Estimated by a model fitted to DFT

Task: estimate the ML-predicted HSE06 result for the O-Cr pair (O_i–Cr_i) in monoclinic HfO2 (remark: shallow levels aren't counted).
Answer: (-/2-) defect level above the top of the valence band 4.33 eV